Cu3Ir2W6O7 in R3m, #160
functional: ML-r2SCAN+rVV10
remark: probably metallic, and in good metals electrons carry most of the heat
glass limit of κ_lat: 1.03 W/(m·K)

Re3N2Ag in P4/mmm
functional: ML-r2SCAN meta-GGA
cohesive energy: 5.78 eV per atom